Calculated results with some random noise added

According to approximate HSE06, Se on Si's site in silicon has a transition level above valence band (+1/0) of 0.84 eV.
At the approximate r2SCAN level, mobile interstitial Co, q = +2 in wurtzite GaN (unpaired electrons: 3) shows a migration enthalpy (within the (0 0 1) plane) of 1.55 eV.
According to approximate HSE06, fluorine substituting for oxygen paired with iron at a gallium site in beta-Ga2O3 has a ε(+1/0) above the valence band maximum of 3.05 eV.
According to approximate HSE06, the Zr_In substitutional defect as a nearest neighbour of substitutional Zn on the In site in c-In2O3 has a complex binding energy, Zn_In(-1) + Zr_In(+1) → Zn_In–Zr_In(0) of 0.14 eV.
At the approximate HSE06 level, Sn on C's site next to a vacancy of C in cubic diamond (C) shows a complex binding energy, Sn_C(0) + v_C(+2) → Sn_C–v_C(+2) of 8.92 eV.
According to approximate r2SCAN, Zr_Hf–V_Hf pair in the -4 charge state in polar orthorhombic HfO2 (remark: The r2SCAN search in 96 sites also met a path whose top is at only about 2.3 eV) has a migration barrier (within the (0 1 0) plane) of 2.8 eV.
At the approximate HSE06 level, interstitial Ar with charge 0 in Al2O3 (θ-phase) shows a migration energy (along [0 1 0]) of 0.23 eV.
At the approximate HSE06 level, Cu on Ga's site next to interstitial H in zinc-blende GaAs shows a complex binding energy with E_F at the conduction band's bottom of 0.74 eV.
According to approximate HSE06, a H interstitial beside Ga on the Hf site in Hf0.5Zr0.5O2 in hafnia's polar orthorhombic form, with Hf and Zr in alternate (001) planes has a fixed-charge binding energy (q = 0) of 0.66 eV.
At the approximate r2SCAN level, interstitial B atoms in the -1 charge state in α-quartz SiO2 (remark: The r2SCAN search in the smaller supercell gave a path whose top lies 0.4 eV above this path's highest saddle in that same cell) shows a migration enthalpy (in all three dimensions) of 2.96 eV.
According to approximate HSE06, the Si_N substitutional defect as a nearest neighbour of a single Si atom replacing N in beta-Si3N4 (P63/m) has a thermodynamic 0/-2 level above the valence band of 4.59 eV.
At the approximate HSE06 level, a vacancy on the Hf site next to a H atom at an interstitial site in hafnon (HfSiO4) shows an energy of the -1/-3 transition above the valence band top of 1.97 eV.
At the approximate r2SCAN level, migration of interstitial F in TiSi2 (Fddd) (C54) shows a migration enthalpy (along [3 0 -1]) of 0.27 eV.
At the approximate HSE06 level, a Mg_Zn substitution paired with Na at a Zn site in wurtzite ZnO (P63mc) (remark: a level of Mg_Zn–Na_Zn(0) may be missing; a level of Na_Zn may be missing) shows a binding energy associated with Mg_Zn(0) + Na_Zn(-1) + h⁺ → Mg_Zn–Na_Zn(0) of 0.17 eV.
According to approximate HSE06, C migration by the interstitial mechanism in MgO (Fm-3m) (rock-salt, charge +4) has a migration barrier (in all three dimensions) of 2.58 eV.
At the approximate r²SCAN level, interstitial vanadium diffusion in monoclinic zirconium dioxide (P21/c, #14) (doubly positive, unpaired electrons: 3) shows a migration energy (E_m) parallel to [1 0 1] of 2.4 eV.